None of the values below was calculated or measured; each is a machine-learned estimate of what the named method would yield. Some random noise has been added.

We consider one C atom in an interstitial position held at the vacancy-centred Si3V cluster in germanium, for which the ML-HSE06 interstitial binding energy (relative to the existing neutral cluster and a distant neutral interstitial, positive if bound) is about 5.28 eV.
Note that the ML-HSE06 full dissociation energy (cost of separating the cluster into a vacancy and individual dopants, all neutral) for a complex of one vacancy and one Ge and three Al on adjoining lattice sites in silicon is 4.3 eV.
Q: What is the ML-HSE06 vacancy-dopant cluster binding energy (amount by which the neutral cluster lies below all its isolated neutral parts) for a monovacancy with three Zn and one Al substituted in its first shell in Ge? A: about 2.9 eV.
For a vacancy with one Al on neighbouring lattice sites in Si (Fd-3m) with a single Pt interstitial attached, the trap binding energy (last interstitial only, all species neutral, positive if trapped) at the ML-HSE06 level of theory is 4.33 eV.
In this work, the interstitial trapping energy (energy before capture minus energy after, neutral charge states throughout) for S at an interstitial site bound to a cluster of four Se substituted next to a vacancy in Ge at the ML-HSE06 level is 1.23 eV.
For the total cluster binding energy for the B3SbV complex in Si (remark: all defects neutral), the ML-HSE06 value is 4.3 eV.
For one Ag atom in an interstitial position with substitutional Br as its nearest neighbour in Si, we find the ML-HSE06 pair binding energy (energy of the isolated neutral defects minus that of the neutral pair) to be 1.5 eV.
